Properties predicted by machine learning for materials that may not exist (not simulated directly).

Calculations on Rh4CrIn5 [P3m1] with ML-r2SCAN yield a volume-specific absorption cross-section σ_abs/V of a small sphere in H₂O (700–1350 nm) of 5.59 μm²/μm³.
With ML-r2SCAN, we obtain for tetragonal Ti4AgAl5 [P4/mmm, #123] a volume-specific absorption cross-section σ_abs/V of a small sphere in H₂O (700–1350 nm) of 5.69 μm²/μm³.
Calculations on tetragonal GaRh4 [I4/m, #87] with ML-r2SCAN yield a volume-specific absorption cross-section σ_abs/V of a small sphere in H₂O (700–1350 nm) of 2.08 μm²/μm³.
Calculations on orthorhombic La3Rh4P4 [Immm, #71] with ML-r2SCAN yield a volume-specific absorption cross-section σ_abs/V of a small sphere in H₂O (700–1350 nm) of 5.33 μm²/μm³.